At the ML-r²SCAN level, Zr3As2 in Pnma shows an estimated band gap of 0.00 eV. According to ML-HSE06+SOC, the junction between ZnCdS (Zn content 50%) and gallium arsenide (substrate: Ge(110)) (remark: this method failed a lab check) has a hole barrier from the first layer into the second of -1.53 eV. According to ML-r²SCAN, Zr2Sc4Mn9Cr3 in C2 has a plasma frequency of 1.43 eV. According to ML-r²SCAN, amorphous Sc5Sb4Se86O5 (at.%) (remark: a learned potential made the glass) has a static dielectric constant of 10.4.